Surrogate-model predictions

Formula  Method  Remark  Work of separation [J/m²]
Hf(0001)/orthorhombic perovskite-structured LaScO₃(010) stack  estimated r2SCAN+rVV10  this method failed a lab check: a work of adhesion's change between two substrates  2.11
tetragonal TaO₂(110) deposited on rutile IrO₂(110)  estimated r2SCAN+rVV10  -  2.71
fcc Ni(100) deposited on rhombohedral InF₃(101̄4)  estimated r2SCAN+rVV10  this method failed a lab check: work of separation  1.68
cubic HfB₁₂(111) deposited on C15 ZrW₂(111)  estimated r2SCAN+rVV10  -  7.88
P21/c Pt5Se4(001) on P4/mcc NbTe4(110)  estimated r2SCAN+rVV10  -  0.58
hexagonal AuSn(101̄1) deposited on cubic NiMnSb(100)  estimated r2SCAN+rVV10  -  2.38
P63/mmc Sr(10-10) on Fm-3m Pt(111)  estimated r2SCAN+rVV10  -  3.27
tetragonal SrWO₄(001) deposited on orthorhombic OsP₂(101)  estimated r2SCAN+rVV10  -  0.53
tetragonal TiAl₃(001) deposited on cubic LaPb₃(100)  estimated r2SCAN+rVV10  -  1.94
Pm-3m ScPt3(111) on Fm-3m Ag(100)  estimated r2SCAN+rVV10  -  2.75
orthorhombic IrGe(001) deposited on hexagonal TaS₂(0001)  estimated r2SCAN+rVV10  -  1.13
C49 ZrSi₂(021) deposited on rhombohedral BiFeO₃(112̄0)  estimated r2SCAN+rVV10  this method failed a lab check: work of separation  2.35
Pmmn TaNi3(010) on P63/mmc Ti(0001)  estimated r2SCAN+rVV10  -  5.37
cubic DyH₂(111) deposited on monoclinic Cu₂SiS₃(010)  estimated r2SCAN+rVV10  this method failed a lab check: work of separation  1.46
C49 ZrSi₂(010) deposited on cubic ScAuSn(110)  estimated r2SCAN+rVV10  this method failed a lab check: work of separation  2.44
monoclinic Pt₃Si(101̄) deposited on cubic Ge(110)  estimated r2SCAN+rVV10  this method failed a lab check: work of separation  2.66